Ba3Sn4P6 (P21/m); ML-r2SCAN; bulk modulus B0 42.0 GPa
LuNiO2 (P21/m), T = 300 K; ML-r2SCAN; lattice thermal conductivity κ_pure of isotopically pure material 9.9 W m-1 K-1
monolayer Bi2Te3 on Ru(0001); ML-r2SCAN+rVV10; unrelaxed work of adhesion 1.90 J m⁻²
AcFeO3(1 1 1) surface (Pm-3m), from the bulk band edges; ML-HSE06; E_vac − E_VBM 5.57 eV
SeO (P-3), neutral O vacancy, O-rich; ML-r2SCAN+rVV10; formation energy E_f 1.59 eV
orthorhombic Nb5B6(010) contact on tetragonal BaTiO3(110); ML-r2SCAN+rVV10 with HSE06 band edges (remark: this method failed a lab check); n-type barrier height 0.06 eV
VTa6Ru5 (Cmmm); ML-r2SCAN; unscreened plasma frequency 3.67 eV
BaZrO3/Ba0.5Ca0.5Zr0.25Hf0.75O3 heterojunction on a (001) Ba0.5Pb0.5TiO3 substrate; an ML model of a dielectric-dependent hybrid+SOC (remark: this method failed a lab check); Ev(BaZrO3) - Ev(Ba0.5Ca0.5Zr0.25Hf0.75O3) 0.15 eV
ScSb/AlGaN2(10-10) Schottky junction; ML-r2SCAN; interface energy per unit area 0.51 J m⁻²
CaLa2O4 (Pnma); ML-HSE06; high-frequency dielectric constant ε∞ 3.89
1L-GaTe contacted by RuAl(110); ML-r2SCAN+rVV10 with HSE06 band edges (remark: this method failed a lab check); n-type barrier height 0.79 eV
(H5O2)2(SO4) (P-421c); ML-r2SCAN+rVV10; effective mass of electrons 0.55 mₑ
BiGaTeO6 (P312), magnesium-on-bismuth substitution, at the chemical potential limit most favorable to the defect; ML-r2SCAN with HSE06 band edges (remark: further charges may be stable); midgap formation energy 1.12 eV
lanthanum oxyorthosilicate (La2SiO5) (Cccm); ML-r2SCAN (remark: without LO-TO splitting); highest phonon wavenumber at q = 0 (without LO–TO splitting) 970 cm⁻¹
magnesium dititanate (MgTi2O5) (Cmcm), scandium-on-magnesium substitution; ML-HSE06 (remark: further charges may be stable); donor level (1+/0) above Ev 4.16 eV
Ca2Ir2Pb(2 0 1) surface (P4/mbm); an ML model of the study of adsorption in HSE06+D4 (starting from r2SCAN's structures); nitrogen adsorption energy E_ads at the HSE06-D4 level -0.75 eV
FeZn13/GaN(10-10) Schottky junction; ML-r2SCAN with HSE06 band edges (remark: this method failed a lab check); n-type barrier height 1.22 eV
orthorhombic BaZnF4(110)/rhombohedral RbErS2(0001); ML-r2SCAN+rVV10 with HSE06 band edges (remark: 4f levels left out); Ev(BaZnF4) - Ev(RbErS2) -4.01 eV
GaAs0.1875Sb0.8125/Al0.0625Ga0.9375As0.1875P0.8125 heterojunction on a (001) In0.875Al0.125As substrate; ML-HSE06+SOC (remark: this method failed a lab check); Ec(Al0.0625Ga0.9375As0.1875P0.8125) - Ec(GaAs0.1875Sb0.8125) -0.30 eV
a-Ta-Zr-Ti-Ge-O (cation ratio Ta:Zr:Ti:Ge = 51:31:14:4); ML-r2SCAN with HSE06's shift (remark: a learned potential made the glass; this method failed a lab check); estimated Tauc gap 4.51 eV
LuSCl (Pmmn); ML-r2SCAN+rVV10; bulk modulus B0 30.6 GPa
K3RbMo2O8 (P-3m1); ML-r2SCAN; estimated E_gap 5.03 eV
Ge3Ir2S3 (R-3), selenium-on-sulfur substitution, at the chemical potential limit most favorable to the defect; ML-r2SCAN with HSE06 band edges (remark: further charges may be stable); midgap formation energy 0.00 eV
KMnW2O8 (P-1); ML-r2SCAN; ΔEf -2.27 eV per atom